compound  symmetry  functional  remark  result
Ni1 Re1 Y2  P4/mmm  ML-r²SCAN  -  mean interband ε″ (800–2500 nm) 39.8
Zr4TiZn3Rh4  P-62m  ML-r²SCAN  -  lowest volume plasmon energy Ep 13.9 eV
Ca1 O6 Pd1 Se1  P-31c  ML-HSE  -  estimated lowest direct energy gap with spin–orbit effects 3.61 eV
Ga1 Nb1 O6 Sr2  P2_1/c  ML-r2SCAN + SOC  -  r²SCAN energy gap with spin-orbit interaction 4.03 eV
N2 V1  I4/mmm  ML-r2SCAN+rVV10  -  magnitude of the spin polarization at the Fermi level 1.0 %
C5H8O7P2S2  C2/c  ML-r2SCAN + SOC  -  SOC-induced valence-band spin splitting 0.00 meV
Lu3Si5 on Ga2AsP(110)  -  ML-r2SCAN with HSE06 band edges  this method failed a lab check  p-type Schottky barrier 0.89 eV
Cr1 O1 Sc3  P6_3/mmc  ML-r²SCAN  -  magnetic polarization J 0.121 T
Ca5MgNi4  C2/m  ML-r²SCAN  -  L* 77.7
Mo1 Rh1 Sb1  F-43m  ML-r²SCAN  -  maximum spin moment within an atomic sphere 1.07 Bohr magnetons
Na1 Np2 Rb3 Se6  C2/m  ML-r2SCAN+rVV10  -  valence-band separation Ev1 − Ev2 within the VBM spin channel 0.005 eV
Nb1 Pd2 Sn2 Y1  Pmn2_1  ML-r²SCAN  -  electron density-of-states effective mass 1.36 m_0
Ca5Bi3O12Br  R3  ML-r2SCAN+U  -  ρ_calc 5.41 g/cm³
P18H16CoCl6O2S2  P-1  ML-r2SCAN+rVV10  -  valence-band separation Ev1 − Ev2 within the VBM spin channel 0.045 eV
Zr6Co2Ir  Immm  ML-r²SCAN  -  single-crystal elastic constant C66 40.8 GPa
TlEr(SeO4)2  Fdd2  ML-r2SCAN + SOC  -  conduction-band spin splitting Δc 7.2 meV
Mg16 Ni1 Pd3 Si2  P-42m  ML-r²SCAN  -  luminous transmittance of a 10 nm thick film 20.0 %
I1 N1 Zr1  P4/nmm  ML-r2SCAN+rVV10  -  tensile modulus 68 GPa
Au2 Mg1 Sb1 Te4  P2/m  ML-r2SCAN+rVV10  -  ratio of absorption cross-section to particle volume for a small sphere suspended in water at wavelengths of 400 to 700 nm 9.9 μm²/μm³
Co2 O8 P2 Pb1  I4_1cd  ML-r2SCAN+U  -  ∂Eg/∂p 1 meV/GPa
HfZr2Ga9  P4/mmm  ML-r²SCAN  -  maximum plasma frequency 6.59 eV
Bi2 Se2 Te1  R-3m  ML-r2SCAN+rVV10  -  vibrational free energy at 600 K -248 meV/atom
Ca5 Cd1 S6  C2/m  ML-r2SCAN + SOC  -  coefficient α of the SOC-induced valence-band spin splitting 0.0000 eV Å
Ca2 P3 Pd4 Zn1  P-4m2  ML-r²SCAN  -  volume per atom 17.3 Å3/atom
Cu1 Pb1 Tb1  P6_3mc  ML-r²SCAN  -  total solar absorptance of an opaque surface 47.7 %
K2LiCdBr5  P31c  ML-r2SCAN+rVV10  -  electron density-of-states effective mass 0.45 m_0
Fr3Sr2F7  I4/mmm  ML-r2SCAN shifted to the HSE06 gap  -  theoretical maximum power conversion efficiency of a 0.5 μm thick solar cell from direct absorption 0.0 %
As3 La1 Y1  Amm2  ML-r2SCAN+rVV10  -  total density of states (TDOS) at EF 0.228 per eV per atom
Ba3Ag2Ge3  Cmcm  ML-r²SCAN  -  ratio of absorption cross-section to particle volume for a small sphere suspended in water at wavelengths of 700 to 1350 nm 6.93 μm²/μm³
SnAu2Ga2Al  Cmcm  ML-r²SCAN  -  interband imaginary permittivity ε″ at 0.5 eV 81
B3 Fe3 Ru9 Sc12 Si8 Ti1  Pm  ML-r²SCAN  -  transverse speed of sound 3.80 km/s
Al6 Au5 Pd10 Zn3  P4mm  ML-r²SCAN  -  hyperbolic bandwidth 0.000 eV